These calculated values have been blurred a little, so none is exact.

When In2Se3-tet on WTe2 (remark: this method failed a lab check: barrier for holes) is treated with approximate r²SCAN+rVV10 with HSE06 band edges, the barrier height for holes going from WTe2 to In2Se3-tet is about 0.94 eV.
For a HfS2/BiClTe heterobilayer (remark: this method failed a lab check: barrier for holes), the barrier height for holes going from BiClTe to HfS2 expected from approximate r²SCAN+rVV10 with HSE06 band edges is 0.7 eV.
The approximate r²SCAN+rVV10 with HSE06 band edges functional places the barrier height for holes going from CH to InOBr for an InOBr/CH heterobilayer (remark: this method failed a lab check: barrier for holes) at about 2.3 eV.
The approximate r²SCAN+rVV10 with HSE06 band edges barrier height for holes going from SnSb2Te4 to GeS for a GeS/SnSb2Te4 heterobilayer (remark: this method failed a lab check: barrier for holes) is about 0.2 eV.
Property: barrier height for holes going from LaOBr to PbO; system: a PbO/LaOBr heterobilayer (remark: this method failed a lab check: barrier for holes); approximate r²SCAN+rVV10 with HSE06 band edges value: about -2.53 eV.
For In2Se3-tet on SnSb2Te4 (remark: this method failed a lab check: barrier for holes), the barrier height for holes going from SnSb2Te4 to In2Se3-tet expected from approximate r²SCAN+rVV10 with HSE06 band edges is 0.32 eV.
For reference, the approximate r²SCAN+rVV10 with HSE06 band edges barrier height for holes going from PtTeS to Mo0.25W0.75S2 for Mo0.25W0.75S2 on PtTeS (remark: this method failed a lab check: barrier for holes) is -0.87 eV.
Here the barrier height for holes going from WSi2N4 to MoS2 for a MoS2/WSi2N4 heterobilayer (remark: this method failed a lab check: barrier for holes) is given by approximate r²SCAN+rVV10 with HSE06 band edges as 0.2 eV.
